CdSeO₃·H₂O in #62 by ML-r2SCAN+rVV10 -> hole effective mass 3.7 m₀
AlBa₃S₄Br in #62 by ML-r2SCAN+rVV10 -> hole effective mass 1.84 m₀
rubidium barium uranium oxide (Rb₄BaU₃O₁₂) in #229 by ML-r2SCAN -> hole effective mass 2.19 m₀
Al₄Ca₃Te₈Se in #119 by ML-r2SCAN+rVV10 -> hole effective mass 0.92 m₀
indium ruthenium oxide (In₃₁RuO₃₂) in #107 by ML-r2SCAN -> hole effective mass 9.8 m₀
Ba11As4Se5 in C2 by ML-r2SCAN -> hole effective mass 1.81 m₀
barium aluminum tungsten oxide (Ba₃Al₂WO₉) in #164 by ML-r2SCAN -> hole effective mass 1.93 m₀
CuH₄S₄Cl₂ in #62 by ML-r2SCAN+rVV10 -> hole effective mass 5.7 m₀
lead pyrotantalate in #5 by ML-r2SCAN -> hole effective mass 1.42 m₀
lithium hafnium oxide (Li₂Hf₄O₉) in #165 by an ML model of a calculation of effective masses (r2SCAN on HSE06's structure, without spin-orbit coupling) -> average hole effective mass 3.9 m₀
La3Ga2Se7 in P21 by ML-r2SCAN+rVV10 -> hole effective mass 2.16 m₀
MgVF7 in P21/m by ML-r2SCAN -> hole effective mass 10.8 m₀
Rb6GaP3 in P1 by ML-r2SCAN+rVV10 -> hole effective mass 5.2 m₀
FeSb3O7 in P21 by ML-r2SCAN+rVV10 -> hole effective mass 4.8 m₀
gold bismuth oxide (AuBiO₃) in #161 by ML-r2SCAN -> hole effective mass 2.17 m₀
chromium vanadium oxide (Cr₂V₃O₈) in #148 by ML-r2SCAN+U -> hole effective mass 5.9 m₀